Machine-learning estimates, not calculations

At the surrogate HSE level, the Ni–Si complex (Ni_Al–Si_Al) in alpha-Al₂O₃ shows a binding energy (positive if they attract) (Ni_Al(-2) + Si_Al(+1) → Ni_Al–Si_Al(-1)) of 1.19 eV. According to ML-estimated HSE, the Mg–Y complex (Mg_Zr–Y_Zr) in m-ZrO₂ has a binding energy (positive if they attract) (Mg_Zr(+1) + Y_Zr(-1) → Mg_Zr–Y_Zr(0)) of 0.76 eV. At the estimated HSE level, the Mg–Ta complex (Mg_La–Ta_La) in A-La₂O₃ shows a binding energy (positive if they attract) (Mg_La(-1) + Ta_La(-2) → Mg_La–Ta_La(-3)) of 0.06 eV. At the ML-HSE level, the Si–Fe complex (Si_Ge–Feᵢ) in rutile GeO₂ shows a binding energy (positive if they attract) (Si_Ge(0) + Fe_i(+3) → Si_Ge–Fe_i(+3)) of 0.23 eV. At the ML-HSE level, the Ca–F complex (Ca_Mo–Fᵢ) in 2H-MoS₂ shows a binding energy (positive if they attract) (Ca_Mo(0) + F_i(-1) → Ca_Mo–F_i(-1)) of 1.04 eV. According to ML-estimated HSE, B on Ge's site next to Ba on Si's site in zinc-blende SiGe (F-43m) (an ordered alloy) has a binding energy (positive if they attract) (B_Ge(-1) + Ba_Si(0) → B_Ge–Ba_Si(-1)) of 0.86 eV. At the ML-estimated HSE level, the Fe–Se complex (Fe_Ga–Se_P) in GaP shows a binding energy (positive if they attract) (Fe_Ga(0) + Se_P(+1) → Fe_Ga–Se_P(+1)) of 0.17 eV. At the surrogate HSE level, the Mn–Cl complex (Mn_Ti–Clᵢ) in anatase TiO₂ shows a binding energy (positive if they attract) (Mn_Ti(-1) + Cl_i(+1) → Mn_Ti–Cl_i(0)) of 0.46 eV.